{"formula": "melt-quenched amorphous B42Ta46Ti12", "xc": "ML-DFT-r2SCAN", "remark": "a learned potential made the glass", "bond length (mean) [Å]": 2.626}
{"formula": "Sr4Sb2Se", "sg": "I-42d, #122", "xc": "ML-r²SCAN+rVV10 shifted to the HSE06 gap", "direct absorption edge (α = 10 μm⁻¹) [eV]": 2.31}
{"formula": "PdCu5Au4", "sg": "P4/mmm, #123", "xc": "ML-DFT-r2SCAN", "elastic constant C44 [GPa]": 70.7}
{"formula": "YScTe3O3", "sg": "R3m, #160", "xc": "ML-r²SCAN+rVV10", "resistivity–mean free path product along the best axis [×10⁻¹⁶ Ω m²]": 16.8}